# A fitted model's guesses for materials that may not exist (not first-principles results)

interface of In0.1875Al0.5625Ga0.25Sb with GaSb, pseudomorphic on GaSb(001) | ML-HSE06 with spin–orbit coupling (remark: this method failed a lab check) | electron barrier from the first layer into the second -0.42 eV
Sc4Zr2Ge6O19N2 (C2/m) | ML-r²SCAN | shear modulus 68 GPa
ErCrO4F (C2/m), (001) surface, from the bulk band edges | ML-r²SCAN (remark: 4f levels left out) | ionization potential 8.95 eV
amorphous Si79Ca14Ba7 oxynitride with 50% N | ML-r²SCAN+rVV10 (remark: a learned potential made the glass) | density 3.05 g/cm³
NbSe3(001) (P21/m)/Ba2ZnO3(001) (C2/c) | ML-r²SCAN+rVV10 with HSE06 band edges (remark: this method failed a lab check) | electron barrier 2.31 eV
Nb3Cr9Ga15Sn5As4 (13-1) surface (C2) | ML-r²SCAN+rVV10 | surface energy 1.31 J/m²
Mg4Rh3Ag (R-3m) | ML-r²SCAN | plasma frequency 5.31 eV
CuNbO4 (I41md) | ML-r²SCAN+U | shear modulus 84 GPa